Crystal & Space group & System & Theory & Remark & Result \\
\hline
Pd(001) coating on ZrC(110) & - & - & ML-r²SCAN+rVV10 & this method failed a lab check & work of adhesion (capped at twice the metal surface energy) 4.22 J/m² \\
Nb(110) on LaInO3(001) (orthorhombic perovskite structure) & - & - & ML-r²SCAN+rVV10 & this method failed a lab check & work of adhesion (capped at twice the metal surface energy) 2.96 J/m² \\
tetragonal Ag$_{7}$AsPdPt$_{7}$ & I4/mmm, No. 139 & - & ML-r²SCAN & - & crystallographic density D$_{x}$ 14.9 g/cm^3 \\
trigonal Hf$_{2}$N$_{2}$Te & P-3m1, No. 164 & - & ML-r²SCAN & - & DFT+SOC formation energy -1.63 eV per atom \\
BaSiS3 & P212121 & Cl on S's site, in the growth that favours it most & ML-r²SCAN with HSE06 band edges & further charges may be stable & energy of formation for net charge 0 with the electron chemical potential at the VBM 1.85 eV \\
rhombohedral Y$_{8}$Si$_{3}$SeS$_{4}$ & R-3m, No. 166 & - & ML-r²SCAN & - & imaginary part of the interband dielectric function at 1.5 eV 9.3 \\
monoclinic YNiAu & C2/m, No. 12 & - & ML-r²SCAN & - & universal anisotropy factor A$_{U}$ 1.17 \\
hexagonal BaGe$_{3}$ & P6$_{3}$/mmc, No. 194 & - & ML-r²SCAN & - & lattice vibrational free energy at 600 K -223 meV/atom \\